| Crystal | Symmetry | System | Method | CV per unit volume [MJ/(m³ K)] |
|---|---|---|---|---|
| BeSnAsP | #9 | at 300 K | ML-DFT-r2SCAN | 1.67 |
| La2OS2 | #72 | at 300 K | ML-r²SCAN+U | 1.66 |